{"compound": "Ga5CuPtLa", "space_group": "Imm2", "method": "ML-r²SCAN", "unscreened Drude plasma energy [eV]": 4.7}
{"compound": "Mg9CaBa2", "space_group": "R-3m", "method": "ML-r²SCAN", "unscreened Drude plasma energy [eV]": 3.6}